the TiBN2(100) surface (#38) was studied in ML-DFT (PBEsol), where its surface energy per unit area equals 1.44 J/m².
the TlNbH3Br2Cl(021) surface (#9) was studied in ML-r²SCAN+rVV10, where its surface energy per unit area equals 0.21 J/m².
the Ca3GeI2(001) surface (#12) was studied in ML-r²SCAN+rVV10, where its surface energy per unit area equals 0.34 J/m².
the Li6SrI8(210) surface (#225) was studied in ML-DFT (r2SCAN), where its surface energy per unit area equals 0.17 J/m².
Within ML-r²SCAN+rVV10, the In2GaAs3(100) surface (#36) is found to have a surface energy per unit area of 0.65 J/m².
Within ML-DFT (r2SCAN), a (100)-oriented surface of lithium iron dioxide (LiFeO2) (#92) is found to have a surface energy per unit area of 1.10 J/m².
the LiZn3Zr(102) surface (#11) was studied in ML-DFT (r2SCAN), where its surface energy per unit area equals 1.33 J/m².
the LaYTeO6(10-10) surface (#163) was studied in ML-DFT (r2SCAN), where its surface energy per unit area equals 1.15 J/m².